Estimated by a model fitted to DFT

crystal  theory  remark  result
cubic NiMnSb (110)/cubic TiPtGe (100) interface  ML-r²SCAN+rVV10  this method failed a lab check: work of separation  interface separation energy 2.45 J m-2
Fm-3m LaTe(100) on Fm-3m NaI(100)  ML-r²SCAN+rVV10  this method failed a lab check: work of separation  interface separation energy 0.67 J m-2
R-3c Zr3O(0001) on Pm-3m RbAu(110)  ML-r²SCAN+rVV10  this method failed a lab check: work of separation  interface separation energy 1.77 J m-2
Pm-3m AuZn(100) on I41/amd CaCrO4(100)  ML-r²SCAN+rVV10  this method failed a lab check: work of separation  interface separation energy 1.1 J m-2
CsCl-type ThTe (111)/pyrite-type PdSb2 (111) interface  ML-r²SCAN+rVV10  -  interface separation energy 3.07 J m-2
WC-type MoP (10-10)/anti-ThCr2Si2-type Gd2BiO2 (103) interface  ML-r²SCAN+rVV10  -  interface separation energy 1.47 J m-2
ε-Cu15Si4 (100)/trirutile MgTa2O6 (100) interface  ML-r²SCAN+rVV10  this method failed a lab check: work of separation  interface separation energy 0.76 J m-2
trigonal Ni2In3 (01-11)/rock-salt ThP (100) interface  ML-r²SCAN+rVV10  -  interface separation energy 1.5 J m-2
β-BeO2H2 (001)/hexagonal Li3As (10-11) interface  ML-r²SCAN+rVV10  -  interface separation energy 0.84 J m-2
GaSe (0001) (P63/mmc)/tetragonal SnO2 (100) interface  ML-r²SCAN+rVV10  -  interface separation energy 0.33 J m-2
cubic TmMg (110)/tetragonal TiH2 (112) interface  ML-r²SCAN+rVV10  -  interface separation energy 2.21 J m-2
hexagonal PtSn (10-10)/cubic ScS (100) interface  ML-r²SCAN+rVV10  -  interface separation energy 1.12 J m-2
Pb(111) on SiC(10−10) (4H structure)  ML-r²SCAN+rVV10  this method failed its lab check  work of interfacial separation per unit area 1.85 J m-2
hexagonal Hf5Ge3 (0001)/fcc Cu (110) interface  ML-r²SCAN+rVV10  -  interface separation energy 3.71 J m-2
NaCl-type ThGe (100)/orthorhombic Sr3As4 (110) interface  ML-r²SCAN+rVV10  this method failed a lab check: work of separation  interface separation energy 1.11 J m-2
A15 Nb3Au (110)/cubic C (100) interface  ML-r²SCAN+rVV10  this method failed a lab check: work of separation  interface separation energy 4.67 J m-2
hexagonal TaS2 (0001)/hexagonal WN (10-10) interface  ML-r²SCAN+rVV10  -  interface separation energy 0.72 J m-2
tetragonal W2B (001)/cubic Cu3TaS4 (110) interface  ML-r²SCAN+rVV10  this method failed a lab check: work of separation  interface separation energy 2.38 J m-2
fcc Ag (100)/fcc Au (110) interface  ML-r²SCAN+rVV10  -  interface separation energy 2.25 J m-2
orthorhombic Sr3As4 (110)/cubic CoCr2O4 (100) interface  ML-r²SCAN+rVV10  -  interface separation energy 1.85 J m-2
fcc Au (111)/orthorhombic NiGe (001) interface  ML-r²SCAN+rVV10  -  interface separation energy 2.13 J m-2
cubic HfRu (100)/4H SiC (10-10) interface  ML-r²SCAN+rVV10  this method failed a lab check: work of separation  interface separation energy 4.63 J m-2
I41/amd ZrSiO4(100) on Fm-3m K2O(111)  ML-r²SCAN+rVV10  -  interface separation energy 0.41 J m-2
tetragonal ZnSiAs2 (101)/cubic BaSnO3 (110) interface  ML-r²SCAN+rVV10  -  interface separation energy 0.88 J m-2